{"formula": "Li2MnCl5", "sg": "C2/c", "xc": "ML-r2SCAN+U", "Curie-Weiss temperature θCW [K]": -6}
{"formula": "CaCl₆CrK", "sg": "P-31c, trigonal", "xc": "ML-r2SCAN+U+rVV10", "Curie-Weiss temperature θCW [K]": 10}